# Learned estimates of DFT results for real and hypothetical materials

We ran ML-r2SCAN+rVV10 on Gd2GeBr2 in P-3m1, no. 164 and found that its E_form is -1.65 eV/atom.